ML-r2SCAN gives CsGaH4 (Pnma) an intensity of the strongest infrared line of 889 km/mol.
ML-r2SCAN predicts that Nb6AlCu (Pm-3) has an elastic stiffness constant C44 of 41.4 GPa.
ML-r2SCAN predicts that VRh4Zn2Bi (P42/mmc) has an elastic stiffness constant C12 of 112 GPa.
ML-r2SCAN+U+rVV10 and HSE06 gives Ni(TiO3)(O2) (P1) a maximum piezoelectric coupling k² for the thickness mode of 8.93 %.
ML-r2SCAN predicts that La2HfRh3P4 (P-4m2) has an elastic stiffness constant C66 of 59.2 GPa.
ML-HSE06+SOC gives the InAlAs (In fraction 0.75)/AlGaSb (Al fraction 0.4375) interface (substrate: GaSb(001)) a predicted band gap E_g of Al0.4375Ga0.5625Sb of 1.12 eV.
ML-r2SCAN+rVV10 and r2SCAN gives CsDyS2 (R-3m) a Froehlich coupling parameter of the electron polaron of 1.86.
ML-r2SCAN+rVV10 gives CdHg8I14Br4 (R-3m) a F_vib including zero-point energy at 298 K of -96 meV/atom.